{"compound": "MnHf(AsO4)2", "space_group": "#119", "method": "ML-r2SCAN+U+rVV10", "mean field temperature [K]": 10.1}
{"compound": "CdZn4Te4Se", "space_group": "#44", "system": "F-on-Te substitution (F_Te), at the chemical potential limit most favorable to the defect", "method": "ML-r2SCAN+rVV10 with HSE06 band edges", "remark": "further charges may be stable", "formation energy with Fermi level at valence band top (charge +1) [eV]": 0.63}